Surrogate-model predictions

1. Os (10-10)/Cu2ZnSiTe4 (001) interface: ML-estimated r2SCAN+rVV10 (remark: this method failed a lab check: work of separation) ideal work of separation 2.01 J/m^2
2. Pt (110)/LaYO3 (001) interface: ML-estimated r2SCAN+rVV10 (remark: this method failed a lab check: work of separation) ideal work of separation 2.02 J/m^2
3. Ni3Sn4 (100)/Sr2B2O5 (100) interface: ML-estimated r2SCAN+rVV10 (remark: this method failed a lab check: work of separation) ideal work of separation 0.91 J/m^2
4. BaO2 (001)/TiO2 (112) (I4_1/amd) interface: ML-estimated r2SCAN+rVV10 ideal work of separation 0.72 J/m^2
5. BaPd (010)/GeAsSe (001) interface: ML-estimated r2SCAN+rVV10 (remark: this method failed a lab check: work of separation) ideal work of separation 1.04 J/m^2
6. FeCo (110)/Ga (111) interface: ML-estimated r2SCAN+rVV10 ideal work of separation 3.46 J/m^2
7. NbRh3 (100)/NdAlO3 (01-12) interface: ML-estimated r2SCAN+rVV10 (remark: this method failed a lab check: work of separation) ideal work of separation 1.98 J/m^2
8. RbAlF4 (100)/AlGaN2 (110) [wurtzite (10-10)] interface: ML-estimated r2SCAN+rVV10 ideal work of separation 1.2 J/m^2
9. Xe (111)/InAs (110) interface: ML-estimated r2SCAN+rVV10 ideal work of separation 0.17 J/m^2
10. F-43m InP(100) on F-43m TiPtGe(100): ML-estimated r2SCAN+rVV10 ideal work of separation 3.09 J/m^2
11. MoP (0001)/K2SO4 (100) interface: ML-estimated r2SCAN+rVV10 (remark: this method failed a lab check: work of separation) ideal work of separation 0.29 J/m^2
12. NbTe4 (111)/Pt (110) interface: ML-estimated r2SCAN+rVV10 ideal work of separation 2.74 J/m^2